crystal & symmetry & method & interband ε2 (3 eV) \\
\hline
hexagonal C2GaZr3 & P63/mmc & ML-r2SCAN & 12.8 \\
orthorhombic Sn6SrZn6 & Immm & ML-r2SCAN & 12.5 \\
monoclinic AgLa2RuZn & P21/m & ML-r2SCAN & 13.3 \\
monoclinic As2Ni4PSe & P2/m & ML-r²SCAN+rVV10 & 9.7 \\
La2WN3Ge4 & P-4m2 & ML-r2SCAN & 12.1 \\
tetragonal B2Co2Ga & I4/mmm & ML-r2SCAN & 11.7 \\
orthorhombic B3Ca2Si & Fmmm & ML-r2SCAN & 7.50 \\
hexagonal Sc2Sn3Ti3 & P63/mcm & ML-r2SCAN & 11.7 \\
hexagonal LaRu2Sc3 & P6/mmm & ML-r2SCAN & 16.5 \\
cubic NpTe & Fm-3m & ML-r2SCAN & 4.20 \\
orthorhombic Cd3Ta & Cmcm & ML-r2SCAN & 16.0 \\
CoPdTe4 & P2/m & ML-r²SCAN+rVV10 & 10.7 \\
CaPdAl5 & P4/mmm & ML-r2SCAN & 15.3 \\
IrIn6Sb2 & P-62m & ML-r²SCAN+rVV10 & 17.0 \\
orthorhombic Cu2GeTi2 & Cmmm & ML-r2SCAN & 13.8 \\
hexagonal BDyNi4 & P6/mmm & ML-r2SCAN & 11.7 \\
orthorhombic Ag4Ca2Ru & Immm & ML-r2SCAN & 7.26 \\
cubic Cu7Hf6Mg16 & Fm-3m & ML-r2SCAN & 10.1 \\
orthorhombic Al3La3Zn8 & Immm & ML-r2SCAN & 11.6 \\
tetragonal Nb2Rh9Sc & P4/mmm & ML-r2SCAN & 30.3 \\
LaPdIr2Ge2 & R-3m & ML-r2SCAN & 11.5 \\
Zn2MnAl3S8 & R-3m & ML-r2SCAN & 1.59 \\
orthorhombic H3NaPt & Cmcm & ML-r2SCAN & 3.30 \\
cubic NbTaVW & F-43m & ML-r2SCAN & 19.1 \\
Mg7In3Si & P-6m2 & ML-r2SCAN & 10.6 \\
Y3Mg2AlAu3 & P4/mmm & ML-r2SCAN & 8.4 \\
cubic Cd4Cl4Cs2F8Rb & Im-3 & ML-r2SCAN & 0.174 \\
Y2Au4InAl3 & P-4m2 & ML-r2SCAN & 11.2 \\
tetragonal AlNiRu & I4mm & ML-r2SCAN & 15.1 \\
hexagonal MgMn6P4 & P-6m2 & ML-r2SCAN & 13.1 \\
tetragonal Cu2Nb9Pt4S6 & P4mm & ML-r2SCAN & 15.4 \\
tetragonal Al12CrSc16Ta3 & P4/mmm & ML-r2SCAN & 14.3 \\